cubic Zn2Sn3O8 in P4332, neutral vacancy on the O sublattice (V_O), under oxygen-rich conditions by ML-r2SCAN meta-GGA -> formation enthalpy 4.11 eV
rhombohedral Na3Li3MgCl8(12-32) slab in R-3m by ML-r2SCAN meta-GGA -> ionisation energy 7.18 eV